Estimated by a model fitted to DFT

Formula & Functional & Remark & Work of separation [J m⁻²] \\
\hline
P4/mmm FePt(001) on P-3m1 Pr2O2Se(0001) & ML-r2SCAN+rVV10 & this method failed a lab check: work of separation & 2.04 \\
Pt2Si(100) [I4/mmm] covered by CuSe2(101) [Pnnm] & ML-r2SCAN+rVV10 & - & 1.18 \\
PtSn2(110) [Fm-3m] covered by RuO2(110) [P4_2/mnm] & ML-r2SCAN+rVV10 & - & 1.62 \\
Zr(0001) on N-ended Ta2N(0001) (ε-Fe2N structure) & ML-r2SCAN+rVV10 & this method has passed no lab check, and failed one on pairs that react & 4.64 \\